BaSb2 (I41/amd), (213) surface / ML-DFT (r2SCAN) / work function: 3.5 eV
amorphous Si0.81Nb0.19O0.553N1.028 / ML-r2SCAN+rVV10 (remark: a learned potential made the glass) / elastic modulus: 170 GPa